compound	space group	case	theory	result
orthorhombic Ra10Ni5O19	Immm, #71	neutral oxygen vacancy, in the oxygen-rich limit	ML-r²SCAN	formation enthalpy 0.43 eV
zirconium in hexagonal close-packed cobalt at 450 K	-	-	ML-r²SCAN	grain-boundary segregation free energy ΔG_seg -0.91 eV
Cu2ZnGeTe4 (100)/SiSn (100) (Fm-3m) heterostructure	-	-	ML-r2SCAN+rVV10 with HSE06 band edges	valence-band offset (Cu2ZnGeTe4 minus SiSn) 0.07 eV
In2Ti3Se6	P-1	(01-1) surface	ML-RPBE	DFT-RPBE adsorption energy E_ads of C 4.01 eV